Surrogate-model predictions

{"formula": "monoclinic HfO2", "sg": "P21/c", "case": "barium–nitrogen defect pair (Ba_{Hf}–N_{i})", "xc": "ML-HSE", "remark": "shallow levels aren't counted", "transition level above valence band (-1/-3) [eV]": 3.22}
{"formula": "β-Si3N4", "case": "arsenic–magnesium defect pair (As_{Si}–Mg_{Si})", "xc": "ML-predicted HSE", "binding energy (positive if they attract) (As_Si(+1) + Mg_Si(0) → As_Si–Mg_Si(+1)) [eV]": 0.47}
{"formula": "α-quartz SiO2", "sg": "P3221", "case": "Be on Si's site next to P on Si's site", "xc": "ML-predicted HSE", "binding energy (positive if they attract) (between neutral defects) [eV]": 5.9}
{"formula": "alpha-Al2O3", "case": "niobium–scandium defect pair (Nb_{Al}–Sc_{Al})", "xc": "ML-predicted HSE", "remark": "shallow levels aren't counted", "transition level above valence band (0/-1) [eV]": 6.82}